Machine-learning estimates, not calculations

Calculations on vacancy-assisted diffusion of substitutional carbon on phosphorus sites in zincblende GaP (doubly negative) with estimated r2SCAN yield a migration barrier of 2.64 eV.